# Approximate values from a learned model for possibly hypothetical materials (not simulated directly)

When amorphous Al59Si41 oxynitride with 32% N is calculated with ML-r²SCAN (remark: a learned potential made the glass), the formation energy is -2.4 eV/atom.